Within ML-r²SCAN, GaCr3TiS8 (R3m) (at 300 K) is found to have a median relaxation time of heat-carrying phonons of 41 ps.